{"formula": "Am2O2S", "sg": "P-3m1", "case": "(0001) surface", "xc": "ML-r2SCAN", "surface energy [J/m²]": 0.92}
{"formula": "rhombohedral RhF3 (01-12) on cubic Sc2O3 (110)", "xc": "ML-r2SCAN+rVV10 with HSE06 band edges", "valence offset (film less substrate) [eV]": -0.01}
{"formula": "BaMn(SeO3)2", "sg": "R3m", "case": "at T = 300 K", "xc": "ML-r2SCAN", "isotopically pure lattice thermal conductivity [W/(m K)]": 1.23}
{"formula": "melt-quenched amorphous yttrium-germanium-sulfur (53 at.% Y, 13 at.% Ge and 34 at.% S)", "xc": "ML-r2SCAN", "remark": "a learned potential made the glass", "static dielectric constant": 18.3}
{"formula": "Li2Ga3SbO8", "sg": "P63mc", "case": "(10-10) surface", "xc": "ML-RPBE", "adsorption energy of OOH by RPBE [eV]": 4.13}
{"formula": "LaxY1−xScO3 (x = 0.5)/Ba0.5Pb0.5Hf0.25Ti0.75O3 heterostructure (substrate: KTaO3(001))", "xc": "an ML model of a dielectric-dependent hybrid with spin–orbit coupling", "remark": "this method failed a lab check", "electron barrier from the first layer into the second [eV]": -2.92}
{"formula": "SnTiO4", "sg": "P2/c", "case": "interstitial H atom (H_i)", "xc": "ML-DD-RSH-CAM", "remark": "further charges may be stable", "transition level above valence band (0/-1) [eV]": 5.17}
{"formula": "In0.25Ga0.75As0.6875Sb0.3125/InxGa1−xP (x = 0.875) heterostructure (substrate: InP(001))", "xc": "ML-HSE06 with spin–orbit coupling", "remark": "this method failed a lab check", "hole barrier from the first layer into the second [eV]": 0.72}
{"formula": "melt-quenched amorphous germanium-tellurium-selenium (8 at.% Ge, 44 at.% Te and 48 at.% Se)", "xc": "ML-r2SCAN+rVV10", "remark": "a learned potential made the glass", "formation energy [eV/atom]": 0.04}
{"formula": "melt-quenched amorphous silicon-tellurium-selenium (13 at.% Si, 79 at.% Te and 8 at.% Se)", "xc": "ML-r2SCAN with HSE06's shift", "remark": "a learned potential made the glass; this method failed a lab check", "predicted Tauc gap [eV]": 0.72}
{"formula": "monolayer WSSe (S side down) on Al(110)", "xc": "ML-r2SCAN+rVV10 with HSE06 band edges", "remark": "this method failed a lab check", "electron barrier [eV]": 0.31}
{"formula": "YScO3/LaAl0.5Sc0.5O3 on CaTiO3(001)", "xc": "an ML model of a dielectric-dependent hybrid with spin–orbit coupling", "remark": "this method failed a lab check", "electron barrier from the first layer into the second [eV]": -0.52}